| formula | symmetry | system | functional | remark | result |
|---|---|---|---|---|---|
| tetragonal Y2IrZnC | P4/mmm, #123 | - | ML-r2SCAN meta-GGA | - | lowest-energy plasmon 13.7 eV |
| GeS2F12 | Pnnm | at 300 K | ML-r2SCAN+rVV10 | - | upper cut-off frequency enclosing 50% of the integrated spectral thermal conductivity κ(ω) 37.9 cm⁻¹ |
| cubic GdPd | Pm-3m, #221 | - | ML-r2SCAN meta-GGA | - | stiffness coefficient c12 71 GPa |
| amorphous W0.56B0.38Si0.06Ox | - | - | ML-r2SCAN with HSE06's shift | a learned potential made the glass; this method failed a lab check | RI at 633 nm 1.762 |